Estimated by a model fitted to DFT

| compound | method | remark | ideal work of separation [J/m²] |
|---|---|---|---|
| cubic CoSi(100)/cubic Ca3SnO(100) interface | ML-estimated r2SCAN+rVV10 | this method failed a lab check: work of separation | 1.3 |
| cubic Ca(100)/cubic VFeSb(100) interface | ML-estimated r2SCAN+rVV10 | this method failed a lab check: work of separation | 2.2 |